Estimated by a model fitted to DFT

[ML-HSE06] α-Al2O3, Li on Al's site next to a vacancy of Al (remark: shallow levels aren't counted): +1/0 transition level relative to the CBM (downward) = 7.04 eV
[surrogate HSE06] monoclinic HfO2, Si on Hf's site next to interstitial Mn (remark: shallow levels aren't counted): ε(+1/0) above the valence band maximum = 3.66 eV
[ML-HSE06] α-quartz SiO2 (space group P3221), N on O's site next to interstitial C: binding energy (positive if they attract) (Fermi level at the valence band's top) = 1.37 eV
[ML-predicted r2SCAN] SiC (space group F-43m), interstitial Co diffusion, 3C, charge 0: migration barrier = 1.85 eV